# Neural-network predictions for real and hypothetical materials

| compound | functional | remark | interfacial work of separation [J m⁻²] |
|---|---|---|---|
| Cmc21 ZrGeTe4(010) on Im-3m Rb(110) | ML-r2SCAN+rVV10 | this method failed a lab check | 0.8 |
| P4/mbm YB4(110) on P-3m1 CaO2H2(0001) | ML-r2SCAN+rVV10 | this method failed a lab check | 1.3 |
| film of CaAgAs (10-10) [P-62m] on ZnSe (110) [F-43m] | ML-r2SCAN+rVV10 | this method failed a lab check | 1.0 |
| film of NdMg2 (100) [Fd-3m] on CdF2 (110) [Fm-3m], fit 3 | ML-r2SCAN+rVV10 | this method failed a lab check | 3.0 |
| film of InAs (110) [F-43m] on MgWO4 (010) [P2/c] | ML-r2SCAN+rVV10 | this method failed a lab check | 0.3 |
| F-43m TiPtGe(110) on Fd-3m Ge(110), fit 2 | ML-r2SCAN+rVV10 | this method failed a lab check | 3.0 |
| film of TaAs (001) [I41md] on La3TaO7 (110) [Cmcm] | ML-r2SCAN+rVV10 | this method failed a lab check | 1.8 |
| film of BaSnO3 (100) [Pm-3m] on CoAl2O4 (100) [Fd-3m] | ML-r2SCAN+rVV10 | this method failed a lab check | 2.3 |